## BiCuS₂(101̄1) surface (P6₃/mmc, #194)
ML-r2SCAN meta-GGA results
average surface stress (f_xx + f_yy)/2 (positive in tension): 0.00 N/m

## IrBi2 (P21/c), (101) surface
ML-r2SCAN meta-GGA results
average surface stress (f_xx + f_yy)/2 (positive in tension): 0.59 N/m

## Pd2RhZn (Cmcm), (100) surface
ML-r2SCAN meta-GGA results
average surface stress (f_xx + f_yy)/2 (positive in tension): 1.92 N/m

## B₃Y(011̄5) surface (R3̄m, #166)
ML-r2SCAN meta-GGA results
average surface stress (f_xx + f_yy)/2 (positive in tension): 1.61 N/m